Approximate values from a learned model for real and hypothetical materials (not calculations)

- Ca3Pd8Ga in R3m: ML-r²SCAN ωp 3.33 eV
- Zr4CuC2Te in P-6m2, hexagonal: ML-r²SCAN ωp 2.87 eV
- Y2Zn3InGa4 in P-4m2, tetragonal: ML-r²SCAN ωp 4.17 eV
- ZnPtTaO6 in P42nm, tetragonal: ML-r²SCAN ωp 0.97 eV
- Ba2HoO4 in I4/mmm, tetragonal: ML-r²SCAN ωp 1.68 eV
- La3Ga4CoCu4Pt7 in P-4m2: ML-r²SCAN ωp 3.03 eV
- ThFe3Al2 in P6/mmm, hexagonal: ML-r²SCAN ωp 2.90 eV
- Ca3La3Zn10Pt7 in Immm, orthorhombic: ML-r²SCAN ωp 3.54 eV
- HfTi4AgSnHg in F-43m, cubic: ML-r²SCAN ωp 2.18 eV
- La3Zn6In3Ga8Pt8 in P63/mmc, hexagonal: ML-r²SCAN ωp 3.65 eV
- ScMn6Sn7 in R3m, rhombohedral: ML-r²SCAN ωp 2.63 eV
- SrPr4Zn3Pt2 in R-3m, rhombohedral: ML-r²SCAN ωp 2.87 eV
- BaAl6V2Fe4Pd in P6322, hexagonal: ML-r²SCAN ωp 2.06 eV
- ZrMnCu4 in P4/mmm, tetragonal: ML-r²SCAN ωp 3.74 eV
- CsRb20Sc4Ge6Te2O6 in P4/mmm, tetragonal: ML-r²SCAN ωp 0.94 eV
- LaY3Ta4Fe16 in R3m: ML-r²SCAN ωp 2.58 eV
- Cr5SeS4 in R-3m, rhombohedral: ML-r²SCAN ωp 2.55 eV
- Zr2P3Ni in P63/mmc, hexagonal: ML-r²SCAN ωp 3.13 eV
- La2In7 in P-3m1: ML-r²SCAN ωp 4.13 eV
- La2BaNi3Ge4 in P-4m2: ML-r²SCAN ωp 3.43 eV
- Ca2MgScMn6Si2 in C2/m, monoclinic: ML-r²SCAN ωp 1.62 eV
- MgRhPtIn in C2/m, monoclinic: ML-r²SCAN ωp 5.54 eV
- TiMnFe2 in P4/mmm: ML-r²SCAN ωp 4.16 eV
- Na3Mn4F12 in Im-3, cubic: ML-r2SCAN+U ωp 1.44 eV
- ZnPtBe in Cmcm: ML-r²SCAN ħω_p (r²SCAN) 6.63 eV
- Zr2Se in C2/m, monoclinic: ML-r²SCAN ωp 2.11 eV
- LaZn2Ir in P-4m2: ML-r²SCAN ωp 4.08 eV
- Sc2Pd3Cu in R-3m, rhombohedral: ML-r²SCAN ωp 4.24 eV
- TlLu4N3 in P63/mmc, hexagonal: ML-r²SCAN ωp 3.78 eV
- MgRu4Al8 in I4/mmm: ML-r²SCAN ωp 4.10 eV
- Sc2TiAl3 in Imma, orthorhombic: ML-r²SCAN ωp 2.64 eV
- Ca4Rh2Zn in R-3m: ML-r²SCAN ωp 3.07 eV